Estimates for ideal, clean interfaces

[ML-r2SCAN+rVV10] KAuO2(010)/CoCr2O4(100): work of separation = 1.01 J/m²
[ML-r2SCAN+rVV10] CaCd2Sb2(0001)/AgI(111)A: work of separation = 0.6 J/m²
[ML-r2SCAN+rVV10] V(110) on WO3(001) (remark: this method failed a lab check: a work of adhesion's change between two substrates): work of separation = 3.12 J/m²
[ML-r2SCAN+rVV10] Fe(110)/AuSn4(001): work of separation = 2.56 J/m²